Surrogate-model predictions

{"compound": "cubic TiN(100) on tetragonal AlInP₂(100) [zincblende (110)]", "method": "ML-estimated r2SCAN+rVV10", "remark": "this method failed a lab check: work of separation", "work of separation [J/m²]": 0.89}